Task: estimate the ML-r2SCAN+rVV10 result for F-43m GaAs(100) on P-4m2 InGaAs<sub>2</sub>(001) [zincblende (100)] (remark: this method failed a lab check).
Answer: work of interfacial separation 2.01 J/m²

Task: estimate the ML model of an optimally tuned hybrid with spin-orbit coupling result for Li2GeTeSe2 in Cmc21.
Answer: estimated energy band gap 2.78 eV

Q: What does ML-hybrid DFT (HSE06) give for cubic Co<sub>3</sub>CaS<sub>4</sub> in P-43m, No. 215?
A: The estimated energy band gap is 2.52 eV.

Q: What does ML-DFT (r2SCAN) give for rhombohedral La<sub>4</sub>Te<sub>2</sub>VGa in R-3m, No. 166?
A: The ħω_p is 1.50 eV.

Task: estimate the ML-r2SCAN+rVV10 result for the (011) surface plane of orthorhombic TiP<sub>2</sub>S<sub>7</sub> in Fddd, No. 70 (from the bulk band edges).
Answer: ionization potential 6.41 eV

Task: estimate the ML-DFT (r2SCAN) result for the Ir<sub>2</sub>Si–InAlAs<sub>2</sub>(001) interface.
Answer: interface energy per unit area 0.95 J/m²

Q: What does ML-r2SCAN+rVV10 give for amorphous Al-Si-Ti-O (cation ratio Al:Si:Ti = 65:22:13) (remark: a learned potential made the glass)?
A: The elastic modulus is 126 GPa.

Task: estimate the ML-r2SCAN+rVV10 result for monoclinic Cs<sub>2</sub>ScTiO<sub>3</sub>N in P2<sub>1</sub>/m, No. 11.
Answer: formation energy per atom -2.52 eV atom⁻¹